Surrogate-model predictions

Q: What does surrogate HSE give for the Ta(Hf)–W(Hf) complex in o-HfO₂ (Pca2₁) (remark: shallow levels aren't counted)?
A: The E_CBM - E(−1/−3) is 1.03 eV.

Q: What does surrogate HSE give for the Ge(C)–Fᵢ complex in 4H-SiC (remark: shallow levels aren't counted)?
A: The E_CBM - E(+2/+1) is 2.81 eV.

Task: estimate the ML-estimated HSE result for the Mo(Cd)–Cdᵢ complex in zinc blende CdTe (F-43m) (remark: shallow levels aren't counted).
Answer: E_CBM - E(+2/0) 0.16 eV

Q: What does ML-estimated HSE give for the Cuᵢ–Naᵢ complex in alpha-Al₂O₃ (R-3c) (remark: shallow levels aren't counted)?
A: The E_CBM - E(+3/+2) is 5.76 eV.

Q: What does estimated HSE give for a complex of interstitial H and interstitial vanadium in monoclinic ZrO₂ (remark: shallow levels aren't counted)?
A: The E_CBM - E(0/−1) is 0.68 eV.

Q: What does estimated HSE give for Ga on Al's site next to Sr on Al's site in wurtzite AlN (P63mc) (remark: shallow levels aren't counted)?
A: The E_CBM - E(0/−1) is 4.32 eV.

Task: estimate the surrogate HSE result for the Hf(Ti)–P(Ti) complex in rutile (TiO₂) (remark: shallow levels aren't counted).
Answer: E_CBM - E(+1/−1) 0.36 eV

Q: What does surrogate HSE give for C on N's site next to interstitial F in wurtzite GaN (P63mc) (remark: shallow levels aren't counted)?
A: The E_CBM - E(+4/+2) is 2.84 eV.

Q: What does ML-estimated HSE give for Ga on Sn's site next to interstitial vanadium (V, which isn't a vacancy) in rutile SnO2 (P42/mnm) (remark: shallow levels aren't counted)?
A: The E_CBM - E(+2/+1) is 0.32 eV.

Task: estimate the ML-estimated HSE result for the Li(W)–Fᵢ complex in 2H-WS₂ (remark: shallow levels aren't counted).
Answer: E_CBM - E(−1/−2) 0.89 eV

Task: estimate the ML-predicted HSE result for the Li(La)–P(O) complex in hexagonal La₂O₃ (remark: shallow levels aren't counted).
Answer: E_CBM - E(+5/+3) 3.6 eV

Task: estimate the ML-predicted HSE result for the Li(Y)–Zr(Y) complex in cubic Y₂O₃ (remark: shallow levels aren't counted).
Answer: E_CBM - E(+2/+1) 5.1 eV

Q: What does ML-predicted HSE give for the Ba(Si)–Mg(Hf) complex in HfSiO₄ (I4₁/amd) (remark: shallow levels aren't counted)?
A: The E_CBM - E(+1/0) is 6.24 eV.

Task: estimate the surrogate HSE result for the N(C)–Beᵢ complex in C (Fd-3m) (remark: shallow levels aren't counted).
Answer: E_CBM - E(0/−1) 0.57 eV